Estimates, from a fitted model

ML-estimated volume per atom [Å³]
Sc3In5Te12 32
Li₆.₈₂PS₄.₂Cl₀.₁₈O₁.₀₅ 15.6
Pr₈As₁₁Ni₁₈ 16.1
scandium manganese aluminum oxide (Sc₀.₀₀₅Mn₂.₈₂Al₀.₀₄₅O₄) 10.5
barium strontium gallium oxide (BaSrGa₄O₈) 14.6
I-4m2 Zn3Hg2S4Se 22
TiCu₃H₆C₆N₉F₇ 12.0
Hf₄Al₃SiMo₂ 17.3
rubidium potassium sulfide (RbKS) (P4/nmm, tetragonal) 34
barium dysprosium zinc oxide (Ba₃Dy₂Zn₅O₁₁) 14.5
CeGe2Pt2 18.8
K₃B₆HO₁₀ 12.0
strontium gold oxide (Sr₉Au₂O₁₂) 15.8
GdCuB5O10 9.3
CrIF₅ 15.9
Ca₂Pb₂TbNi₃O₈ 13.1